Approximate values from a learned model (not calculations):

crystal	space group	case	functional	remark	ionization potential [eV]
Tm₂PdS₅	No. 87	(121) face, from the bulk band edges	ML-HSE06 hybrid DFT	4f levels left out	6.17
SiSe₂ (silicon(IV) selenide)	No. 122	(110) face, from the bulk band edges	ML-r2SCAN+rVV10	-	6.89
Sr₂Cu₂ZrSe₅	No. 12	(31-1) face, from the bulk band edges	ML-HSE06 hybrid DFT	-	4.62
Mg3SnGe2AsP5	P-1	(01-1) surface, from the bulk band edges	ML-r2SCAN meta-GGA	-	5.38
ordered Cd₀.₅Mg₀.₅Te	No. 115	(001) face, from the bulk band edges	ML-HSE06 hybrid DFT	-	5.92
MoO(AsO4)	Cc	(010) surface, from the bulk band edges	ML-HSE06 hybrid DFT	-	7.72
RuOF₂	No. 4	(001) face, from the bulk band edges	ML-HSE06 hybrid DFT	-	8.35
Ca₂Ta₂O₇ (calcium pyrotantalate)	No. 12	(010) face, from the bulk band edges	ML-r2SCAN meta-GGA	-	6.28
C₁₃H₁₈O₂	No. 82	(110) face, from the bulk band edges	ML-r2SCAN meta-GGA	-	5.80
In2AsO5	Pna21	(100) surface, from the bulk band edges	ML-r2SCAN+U	-	6.45
Ca₂Mn₇O₁₁	No. 12	(001) face, from the bulk band edges	ML-r2SCAN meta-GGA	-	4.23
Si₈BC₆N	No. 111	(113) face, from the bulk band edges	ML-HSE06 hybrid DFT	-	5.65